Learned estimates of DFT results for real and hypothetical materials:

crystal  space group  functional  predicted band gap [eV]
In$_{2}$GeC$_{2}$Br$_{2}$F$_{12}$  P1, #1  ML-DFT-HSE06  4.14